Surrogate-model predictions

According to ML-estimated HSE06, chlorine replacing an oxygen atom paired with indium in place of one zirconium atom in monoclinic ZrO2 has a binding energy (positive if they attract) (between neutral defects) of 5.14 eV.